* WN/β-Ga2O3(-201): ML-r2SCAN interface energy -1.16 J/m²
* Pt2Si/3C-SiC(110): ML-r2SCAN interface energy 1.66 J/m²